# ML estimates for real and hypothetical materials (not first-principles results)

1. As₄Sc₅Se (space group Immm), neutral Se vacancy, Se-rich: ML-r2SCAN formation energy 4.44 eV
2. Fm-3m PbF2(111) on Fm-3m MnS(100): ML-r2SCAN+rVV10 with HSE06 band edges valence offset (film less substrate) -3.00 eV
3. BaMo₄Na₃O₁₂ (space group Im3̄), (211)-oriented surface: ML-RPBE adsorption energy of CO by RPBE -0.94 eV
4. B₈Cr₃Ta₂₁ (space group P4/mmm): ML-r2SCAN predicted band gap 0.00 eV
5. IrSn₂–Ga₂AsSb(110) interface: ML-r2SCAN with HSE06 band edges (remark: this method failed a lab check) electron barrier 0.22 eV
6. stack of two TaNi₂S₂ monolayers: ML-r2SCAN+rVV10 (remark: this method failed a lab check) work of separation 0.379 J/m²
7. amorphous Ta53Ca47 oxynitride with 10% N: ML-r2SCAN+rVV10 (remark: a learned potential made the glass) density 6.17 g/cm³
8. CuF₄Mg (space group I4/mcm), neutral Cu vacancy, Cu-rich: ML-r2SCAN formation energy 5.34 eV
9. Ge₃Mg₄O₂₀P₃Ta (space group P2₁/c): ML-r2SCAN (remark: without LO-TO splitting) highest zone-center phonon 1141 cm⁻¹
10. tetragonal AlInP₂(112) [zincblende (110)] covered by cubic FeRh(110): ML-r2SCAN+rVV10 with HSE06 band edges (remark: this method failed a lab check) electron barrier 0.80 eV
11. Zr₃In–InGaAs₂(110) interface: ML-r2SCAN interface energy -0.42 J/m²
12. a-Co₀.₈₄Zr₀.₀₈B₀.₀₈: ML-r2SCAN (remark: a learned potential made the glass) formation energy 0.03 eV/atom
13. Al₂GeTi (space group Pmma), (011)-oriented surface: ML-r2SCAN work function 4.20 eV
14. film of a-BGaO₃ on ML WSe₂: ML-r2SCAN with hybrid band edges (remark: a learned potential made the glass; this method failed a lab check) electron barrier 0.49 eV
15. F₃KSr (space group Pnma), Ho substituting for Sr, in the growth that favours it most: ML-r2SCAN with HSE06 band edges (remark: further charges may be stable) formation energy with Fermi level in mid gap -2.46 eV
16. AlCO₇PRb₂ (space group P2₁/m): ML-r2SCAN predicted band gap 5.42 eV